ML estimates for real and hypothetical materials.

| compound | space group | case | method | total moment difference (final − initial) [Bohr magnetons] |
|---|---|---|---|---|
| trigonal Sr2AuIn6 intermetallic | P-3m1 | neutral Au vacancy defect, Au-rich regime | ML-r2SCAN | 0.00 |
| tetragonal Sc2RuIn intermetallic | P4/mmm | neutral In vacancy defect, In-rich regime | ML-r2SCAN | 0.00 |
| trigonal tin oxide SnO2 | P-3m1 | neutral O vacancy defect, O-rich regime | ML-r2SCAN+rVV10 | -0.01 |
| Cu2HgO3 | Pmmn | neutral O vacancy, O-rich | ML-r2SCAN | 0.01 |